Machine-learning estimates, not calculations

zircon-type hafnium silicate, (La_{Hf} + Mn_{Si}) complex | ML-hybrid DFT (HSE06) | binding energy (positive if they attract) (La_Hf(-1) + Mn_Si(+1) → La_Hf–Mn_Si(0)): 0.6 eV
alpha-gallium nitride, (Ni_{Ga} + Ni_{i}) complex | surrogate hybrid DFT (HSE06) | binding energy (positive if they attract) (Ni_Ga(0) + Ni_i(+2) → Ni_Ga–Ni_i(+2)): 0.48 eV
rock-salt tantalum carbide in Fm-3m, no. 225, diffusion of carbon-site selenium via carbon vacancies | estimated DFT (r2SCAN) | migration barrier: 3.84 eV
β-gallium oxide in C2/m, no. 12, interstitial vanadium diffusion, +5 charge state | ML-estimated DFT (r2SCAN) | migration barrier: 1.37 eV